Compound, Symmetry, System, Method, Remark, Result
barium indate, "P-1, #2", Cu substitutional on Ba, ML-DD-RSH-CAM, further charges may be stable, (0/+1) charge transition level above the VBM 1.41 eV
amorphous Ga21As13Se66, -, -, ML-r2SCAN+D3, a learned potential made the glass, formation energy per atom -0.29 eV atom⁻¹
BiAl2SbO6, P-4, -, ML-DFT (r2SCAN), -, modulus of rigidity 31.0 GPa
"a-Ga–Si–As–Te–Se (12 at.% Ga, 9 at.% Si, 31 at.% As, 10 at.% Te and 38 at.% Se)", -, -, ML-r2SCAN+D3, a learned potential made the glass, formation energy per atom -0.19 eV atom⁻¹
a-SiYOx (Si:Y = 83:17), -, -, ML-DFT (r2SCAN), a learned potential made the glass, formation energy per atom -3.05 eV atom⁻¹
1L SnS contacted by RuO2 (110), -, -, ML-r2SCAN+rVV10, -, unrelaxed work of separation W_sep 1.90 J/m2
P4/nmm ZrS(001) on R-3m Ba3V2O8(0001), -, -, ML-r2SCAN+rVV10, this method failed a lab check, work of interfacial separation 0.34 J/m2
(100)-oriented lanthanum arsenide surface, "Fm-3m, #225", -, ML-DFT (r2SCAN), -, surface energy per unit area 0.61 J/m2
AlPt2Mn2, "I4/mmm, #139", -, ML-DFT (r2SCAN), -, bulk modulus 154 GPa
P42/mnm GeO2(110) on F-43m ScPtSb(110), -, -, ML-r2SCAN+rVV10 with HSE06 band edges, -, valence band offset Ev(GeO2) − Ev(ScPtSb) -3.53 eV
Tc in Ti at 500 K, -, -, ML-DFT (r2SCAN), -, Gibbs free energy of grain boundary segregation -0.44 eV
InP/MgSe on In0.75Al0.25As(001), -, -, ML-HSE06 + spin-orbit coupling, this method failed a lab check, valence band offset Ev(InP) − Ev(MgSe) 1.36 eV